Surrogate-model predictions.

ML-r2SCAN+rVV10 run on Sr3MoO5 in P4/mmm, (110) face finished: vacuum work function = 2.40 eV
ML-HSE06 run on Rb3Y2SbTe6 in C2/m finished: predicted band gap = 2.41 eV